Estimates for ideal, clean interfaces

crystal & theory & work of separation W$_{sep}$ [J/m2] \\
\hline
cubic CoAl(110)/tetragonal TaRu(110) junction & surrogate r2SCAN+rVV10 & 4.59 \\